Estimated by a model fitted to DFT

cubic CaSe(100) with an ε-Cu₁₅Si₄(100) overlayer | estimated r²SCAN+rVV10 (remark: this method failed a lab check: work of separation) | work of separation: 0.93 J/m²
trigonal La₂O₃(0001) with a cubic V₃Sb(100) overlayer | estimated r²SCAN+rVV10 (remark: this method failed a lab check: work of separation) | work of separation: 1.68 J/m²